Machine-learning estimates, not calculations

Q: What does ML-predicted r²SCAN+rVV10 give for a film of orthorhombic SrNbO3(010) on B2 TbMg(100)?
A: The work of separation is 2.5 J m⁻².